| Crystal | Space group | Method | Remark | Result |
|---|---|---|---|---|
| In0.125Ga0.875As0.125P0.875/Al0.6875Ga0.3125P heterojunction, pseudomorphic on GaAs(001) | - | ML-HSE06 + spin-orbit coupling | this method failed a lab check | electron barrier from the first layer into the second -0.4 eV |
| Pd8InSi2 | C2/m | ML-DFT-r2SCAN | - | formation energy -0.6 eV/atom |
| Fr2EuCl4 | I4/mmm | ML-r²SCAN+rVV10 | - | electron effective mass 0.4 m_e |
| K2MnAs2O6 | P21 | ML-r²SCAN+U and HSE06 | - | static dielectric constant 8 |